Si(001)/TiAl2 interface / ML-r2SCAN / interfacial energy σ: 0.97 J/m^2
NiPt4Ag2 in Cmmm / ML-r2SCAN / plasma energy ħω_p: 5.70 eV
Ni(001) on KTaO3(110) (cubic perovskite structure) / ML-r²SCAN+rVV10 with HSE06 band edges / n-type Schottky barrier: -0.17 eV
silver copper aluminum selenide (AgCuAl2Se4) in I-42m, (110) surface / ML-r2SCAN / surface energy σ: 0.39 J/m^2
AlGaHg4O10V2 in P6_3mc, (30-31) surface / ML-r2SCAN / surface energy σ: 0.56 J/m^2
sodium cadmium oxide (Na4CdO3) in Imm2 / ML-HSE06 / high-frequency dielectric constant: 3.04
lanthanum chromium platinum phosphide (La2Cr3PtP4) in P-4m2 / ML-r2SCAN / estimated band gap: 0.00 eV
SiSrBOx glass (Si:Sr:B = 55:33:12) / ML-r2SCAN (remark: a learned potential made the glass) / static k value: 7.25